Estimated by a model fitted to DFT

1. NdHg(111) (Pm$\bar{3}$m)/Ru(0001) (P6$_{3}$/mmc) stack: estimated r²SCAN+rVV10 ideal work of separation 3.14 J/m²
2. Ga(001) (Cmce)/RbLaO$_{2}$(10$\bar{1}$4) (R$\bar{3}$m) stack: estimated r²SCAN+rVV10 (remark: this method failed a lab check: work of separation) ideal work of separation 0.79 J/m²